Estimates, from a fitted model

For each compound: ML-estimated heat conductivity [W/m·K]; ML-estimated Debye temperature θ_D [K]; ML-estimated modulus of compression [GPa]; ML-estimated atomic volume [Å^3]
La$_2$Zr$_2$O$_5$S$_2$: 3.38, 400, 120, 17.28
NbGeO3: 3.82, 350, 52, 14.03
CEu$_{0.1}$Ta$_{0.9}$: 20.2, 530, 296, 11.64
B$_2$F: 27.4, 590, 34.0, 9.99
Al$_4$S$_3$: 3.26, 440, 55, 19.77
Ba$_5$B$_2$Sb$_6$: 1.13, 170, 29.7, 35.5
AlCa$_4$Mg$_2$Sb$_5$: 1.38, 260, 41.8, 28.6
Al0.52In0.48As: 8.0, 300, 69, 24.9
Sc$_2$TeS$_2$: 3.40, 300, 52, 23.9
NaH$_6$SO$_7$: 1.06, 370, 25.5, 9.80
BrCl$_2$FeLi: 1.30, 210, 23.4, 21.5
MgFeAs: 4.56, 320, 80, 15.88
Ta$_2$PdO$_6$: 7.0, 430, 211, 11.83
RbSrF$_3$: 2.37, 290, 42.7, 20.1
Cu2I2O: 1.22, 160, 30.3, 23.2
Co$_2$Ru: 56, 490, 229, 11.94
Zr$_{0.8}$Y$_{0.2}$O$_{1.893}$: 2.05, 560, 172, 12.07
AgLuSeO: 1.52, 230, 86, 17.53
PH3: 5.7, 230, 4.73, 13.85
Na6CdSe4: 1.84, 230, 27.6, 26.0
Hf$_{0.97}$P$_{0.03}$Te$_3$ (No. 11): 6.7, 170, 42.5, 28.7
K$_3$Sm$_2$Sc$_3$S$_9$: 1.96, 310, 50, 24.3
SrBiTe3PbF: 0.63, 160, 34.9, 30.3
GaMn$_{0.2}$Fe$_{0.8}$Co$_2$: 35.3, 410, 192, 11.81
Sr2La4P5: 1.82, 280, 64, 27.8
MgAs$_2$Sn: 5.6, 270, 54, 27.1
AlTlTe$_2$: 0.61, 150, 23.0, 30.8
NaZnCl3: 1.03, 200, 18.0, 24.3
Sr$_5$Al$_2$Bi$_6$: 0.83, 160, 35.4, 34.2
BaAl$_2$Se$_4$ (No. 66): 1.46, 220, 31.9, 28.5
ordered Sr$_2$Cu$_8$GeSe$_{0.5}$S$_{7.5}$: 0.69, 290, 66, 18.42
ErKZnTe2Se: 0.98, 180, 26.7, 30.5